LiCdPSe4 (I-4) by ML-DD-r²SCANH with spin-orbit coupling → estimated band gap 3.26 eV
Ti3AsS5F2 (P21/c, no. 14) by ML-hybrid DFT (HSE06) → estimated band gap 0.93 eV
Ti2V3O10 (Pmn21) by ML-hybrid DFT (HSE06) → estimated band gap 1.98 eV
FrBaAs (F-43m) by ML-hybrid DFT (HSE06) → estimated band gap 1.22 eV
BaAg2SiSeS3 (Cm) by ML-hybrid DFT (HSE06) → estimated band gap 1.76 eV
Hf3Bi6Te6As2Se12 (P3m1) by ML-QSGW → estimated band gap 1.03 eV
Hg2CdTeSe2 (Cmc21, no. 36) by ML-hybrid DFT (HSE06) → estimated band gap 0.41 eV
CsSbO3 (R-3, no. 148) by ML-hybrid DFT (HSE06) → estimated band gap 4.45 eV